A fitted model's guesses for materials that may not exist (not calculations)

According to ML-DFT-r2SCAN, the (110) face of tetragonal Mg2SeTe (I-42d, No. 122) has a surface energy γ of 0.44 J/m^2. According to ML-DFT-r2SCAN, tetragonal Mn2NbTi3 (P4/mmm, No. 123) has an incompressibility of 118 GPa. At the ML-DFT-r2SCAN level, Pd2CuMn5 (I4/mmm) shows a plasma frequency ω_p of 3.67 eV. According to ML-DFT-r2SCAN, W alloyed with Ge (T = 600 K) has a GB segregation free energy of -1.51 eV. At the ML-r²SCAN+rVV10 level, orthorhombic (BrH4)4(CO3)(HCO3)2·H2O (Fmm2, No. 42) shows an electron effective mass m* of 1.54 m0. According to ML-r²SCAN+D3, amorphous arsenic-selenium-sulfur (24 at.% As, 63 at.% Se and 13 at.% S) (remark: a learned potential made the glass) has a predicted bandgap without tail states of 1.71 eV. At the ML-HSE06 + spin-orbit coupling level, the In0.125Al0.375Ga0.5As0.125P0.875/InGaAs (In content 93.75%) heterojunction on a (001) GaAs substrate (remark: this method failed a lab check) shows a conduction band offset (second layer relative to the first layer) of -0.71 eV. At the ML-DFT-r2SCAN level, rhombohedral Pd3MgSi2 (R3, No. 146) shows an electron-phonon resistivity at 300 K of 41.2 μΩ cm. At the ML-DFT-r2SCAN level, orthorhombic CaAuO4F (Pnma, No. 62) shows an incompressibility of 56 GPa. At the ML-r²SCAN+D4 level, the (11-1) face of triclinic AlMnSr2Se5 (P1, No. 1) shows an ionization potential (IP) of 5.10 eV. According to ML-HSE06, on the structure from r²SCAN+rVV10, monoclinic SnSiS3 (C2/c, No. 15) has an ε_∞ (HSE06) of 6.37. According to ML-DFT-r2SCAN, the ScAg4/AlAs(001) metal-semiconductor junction has an interfacial energy of 0.45 J/m^2. According to ML-DFT-r2SCAN, crystalline TaCdC2 on amorphous HfO2 (remark: a learned potential made the glass; this method failed a lab check) has an effective work function of 4.05 eV. According to ML-RPBE, the (110) surface of Zn2CdTeSe2 (Cmc21) has an energy of adsorption of OH (GGA-RPBE) of 1.36 eV. According to ML-r²SCAN with HSE06 band edges, the IrSn2/Si(100) metal-semiconductor junction (remark: this method failed a lab check) has an n-type barrier height of 0.69 eV. At the ML-HSE06 + spin-orbit coupling level, the In0.625Ga0.375As0.5625P0.4375/AlAsSb (Sb content 75%) heterojunction on a (001) InP substrate (remark: this method failed a lab check) shows a valence band offset (first layer relative to the second layer) of -0.39 eV.